Output of a DFT surrogate for known or invented materials (not first-principles results)

ML-r2SCAN+U run on CrIr2F9 (P321), at 300 K finished: phonon thermal diffusivity = 3.23 mm²/s
ML-DFT-r2SCAN run on HfO2 (P42/mnm), (110) surface, from the bulk band edges finished: conduction band minimum below the vacuum level = 3.24 eV
ML-DFT-r2SCAN run on SrCa2Tb3Zn9 (R-3m) finished: mass density = 6.31 g/cc
ML-DFT-r2SCAN run on Ca10Mg4ZnCoAu4 (P4/mmm) finished: interband contribution to ε2 at 1.5 eV = 9.9
ML-DFT-r2SCAN run on Ca3Zr2TaSi6 (C2/m) finished: binding energy per atom relative to free atoms (SOC included) = 5.01 eV per atom
ML-r2SCAN+rVV10 run on ordered Zn0.5Mg0.5S (P-4m2) finished: predicted ∂Eg/∂(ln V) = -4.60 eV
ML-DFT-HSE06 run on RbBe2PH2 (Cmcm) finished: predicted smallest direct gap = 3.51 eV
ML-DFT-HSE06 run on La8Er4Si3O24 (P1), point defect N_O (remark: further charges may be stable; 4f levels left out) finished: charge-state transition level (-1/0) under the CBM = 4.02 eV